# Approximate values from a learned model for known or invented materials (not first-principles results)

We ran ML-r2SCAN+rVV10 with HSE06 band edges on monolayer Bi₂Se₃ contacted by Os(0001) (remark: this method failed a lab check) and found that its electron barrier is -0.65 eV. We ran ML-r2SCAN on a GeTi₂Si(110) slab (space group Fm-3m) and found that its work function is 4.29 eV. We ran ML-r2SCAN+rVV10 on the F-43m GaP(110)/I4₁/a BaMoO₄(001) interface (remark: this method failed a lab check) and found that its work of separation is 0.62 J/m². We ran an ML model of the study of a defect (r2SCAN+rVV10, against HSE06's band edges) on Li at an interstitial site (Liᵢ) in palladium platinum sulfide (PdPtS₄) (space group P2₁/c) (remark: further charges may be stable) and found that its defect's formation energy in mid-gap, under the growth that favours it is 0.80 eV. When Si₀.₈₇₅Ge₀.₁₂₅/Si₀.₇₅Ge₀.₂₅ on Ge(001) is calculated with ML-HSE06 + spin-orbit coupling (remark: this method failed a lab check), the electron barrier from the first layer into the second is 0.11 eV. When La₂SnP₂O₂ (space group P-4m2) is calculated with ML-r2SCANh, the formation energy is -2.21 eV per atom. We ran ML-r2SCAN with hybrid band edges on a-Nb₀.₉Hf₀.₁O₂.₄₅ in contact with Ga₂AsP (remark: a learned potential made the glass; this method failed a lab check) and found that its electron barrier is 0.18 eV. We ran ML-r2SCAN on rubidium copper magnesium fluoride (Rb₃Cu₂MgF₉) (space group R3) and found that its predicted band gap is 0.98 eV. When copper nickel vanadium oxide (Cu₁₃Ni₄VO₁₈) (space group P4/nmm) is calculated with ML-r2SCAN+U, the shear modulus is 43.1 GPa. When radium hafnium oxide (Ra₂HfO₄) (space group Pbam) is calculated with ML-r2SCAN, the electron effective mass is 0.45 electron masses. We ran ML-PBEsol on the (10-12) facet of scandium hafnium nitride (Sc₃HfN₂) (space group P6₃/mmc) and found that its work function is 3.25 eV. We ran ML-r2SCAN+rVV10 on SnS5 (space group C2/m) and found that its bulk modulus is 27.8 GPa. When LiPtAl₂ intermetallic (space group Fm-3m) is calculated with ML-r2SCAN, the phonon-limited resistivity at 300 K is 6.2 μΩ cm. When Y₃Cd₆In₄Cu₄ intermetallic (space group P2₁/m) is calculated with ML-r2SCAN, the predicted band gap is 0.00 eV. When molybdenum yttrium phosphide (MoYP₂) (space group P6₃/mmc) is calculated with ML-r2SCAN, the shear modulus is 80 GPa. We ran ML-r2SCAN on the (110) facet of nickel palladium arsenide (NiPd₂As₂) (space group Ibam) and found that its surface energy is 0.84 J/m².